Estimated by a model fitted to DFT

formula; space group; case; theory; remark; result
3C-SiC; -; defect pair of the vanadium interstitial and Ge incorporated on the Si sublattice; ML-predicted HSE06; -; binding energy (positive if they attract) (Ge_Si(0) + vanadium_i(+3) → Ge_Si–vanadium_i(+3)) -0.02 eV
alpha-quartz SiO2; P3221; complex of a K interstitial and an O interstitial; estimated HSE06; shallow levels aren't counted; +2/+1 ionization level above the VBM 0 eV